Estimates from a network trained on simulations for possibly hypothetical materials.

[ML-r2SCAN+rVV10] Y7Bi11Os7 (R3m): cohesive energy = 5.01 eV/atom
[ML-r²SCAN] La₆MgIr₅ (Cmmm): cohesive energy = 5.70 eV/atom
[ML-r2SCAN+rVV10] Na₂CaTh₂N₄ (R3̄m): cohesive energy = 5.32 eV/atom
[ML-r2SCAN+rVV10] RbLiTeBr6 (P312): cohesive energy = 2.59 eV/atom